Formula & Space group & System & Functional & Remark & Result \\
\hline
Pmc21 AlInN2(010) [wurtzite (10-10)] with an I-42d CuAlS2(101) overlayer & - & - & ML-r²SCAN+rVV10 with HSE06 band edges & - & valence band offset ΔE_v (positive if lower in AlInN2) 0.68 eV \\
V2B3 in contact with InGaAs2(110) & - & - & ML-r2SCAN meta-GGA & - & interface energy 1.85 J/m2 \\
rhombohedral magnesium aluminum selenide Mg3Al2Se6 & R3 & T = 300 K & ML-r²SCAN+rVV10 & - & isotope-pure lattice thermal conductivity (LTC) 4.9 W m⁻¹ K⁻¹ \\
triclinic Th2Ga3Ag3H4S2O6 & P-1 & substitutional Mo impurity at the Ga site (Mo_Ga), in the growth regime where the defect forms most readily & ML-r²SCAN with HSE06 band edges & further charges may be stable & defect formation enthalpy with the Fermi energy at midgap 2.83 eV \\
monoclinic GaBAs2(001) surface & P21/m & from the bulk band edges & ML-r2SCAN meta-GGA & - & VBM depth below vacuum 4.82 eV \\
In0.4375Ga0.5625As/Al0.25Ga0.75As on InP(001) & - & - & ML-HSE06 + spin-orbit coupling & this method failed a lab check & valence band offset ΔE_v (positive if lower in Al0.25Ga0.75As) -0.02 eV \\
monoclinic copper aluminum titanium selenide Cu3AlTiSe5(010) surface & Cc & - & ML-r2SCAN meta-GGA & - & VBM depth below vacuum 5.39 eV \\
GaAs0.6875P0.1875Sb0.125/Si0.3125Ge0.65625Sn0.03125 interface, coherently strained to (110)-oriented Ge & - & - & ML-HSE06 + spin-orbit coupling & this method failed a lab check & conduction band offset ΔE_c (positive if lower in GaAs0.6875P0.1875Sb0.125) -0.11 eV \\
RuAl(110)/1L Bi2Se3 & - & - & ML-r²SCAN+rVV10 with HSE06 band edges & this method failed a lab check & n-type barrier height -0.51 eV \\
monoclinic sodium lithium neptunium selenide NaLi2Np3Se6 & C2/m & - & ML-r2SCAN meta-GGA & - & elastic shear modulus 28.1 GPa \\
GaAs0.8125P0.1875/In0.25Al0.125Ga0.625P interface, coherently strained to (001)-oriented GaAs & - & - & ML-HSE06 + spin-orbit coupling & this method failed a lab check & conduction band offset ΔE_c (positive if lower in GaAs0.8125P0.1875) 0.12 eV \\
monoclinic RbSrAsS4 & C2/c & T = 300 K & ML-r²SCAN+rVV10 & - & isotope-pure lattice thermal conductivity (LTC) 0.57 W m⁻¹ K⁻¹ \\
Ba(110) on a B-ended HfB2(0001) (aluminium diboride structure) substrate & - & - & ML-r²SCAN+rVV10 & this method failed a lab check & work of separation 3.21 J/m2 \\
tetragonal lithium palladium arsenide Li4Pd3As & I4/mmm & - & ML-r2SCAN meta-GGA & - & estimated band gap 0.00 eV \\
triclinic RbBaP3O9·3H2O & P-1 & - & ML-r2SCAN meta-GGA & - & compression modulus 26.7 GPa \\
orthorhombic Ga3S3(SH)3·H2S & P212121 & - & ML-r²SCAN+U+rVV10 & - & compression modulus 21.5 GPa \\